Neural-network predictions for possibly hypothetical materials (not simulated directly):

At the ML-r2SCAN+rVV10 level, a cubic strontium telluride (100)/palmierite-type strontium orthovanadate (01-12) stack, lattice match 2 (remark: this method failed a lab check) shows a work of separation of 0.6 J/m2. At the ML-r2SCAN+rVV10 level, a cubic barium fluoride (110)/hexagonal ZrNi3(0001) stack (remark: this method failed a lab check) shows a work of separation of 1.0 J/m2. At the ML-r2SCAN+rVV10 level, an α-Ti2Se(010)/monoclinic Cu2SiSe3(010) stack (remark: this method failed a lab check) shows a work of separation of 2.3 J/m2. According to ML-r2SCAN+rVV10, a trigonal hafnium diselenide (0001)/rhombohedral SnSb2Te4(0001) stack (remark: this method failed a lab check) has a work of separation of 0.3 J/m2.